As for BiTe<sub>0.8</sub>Se<sub>0.2</sub>Br, its ML-estimated effective electron mass is 0.215 m₀.